crystal; method; remark; unrelaxed work of separation [J/m²]
crystalline WN gate on a-ZrO2, with 4.5 O/nm² at the interface; ML-r2SCAN meta-GGA; a learned potential made the glass; 4.22